At the ML-r²SCAN level, Ca2La4NbAl2Cu4Ag (Imm2) shows an enthalpy of formation of -0.18 eV per atom.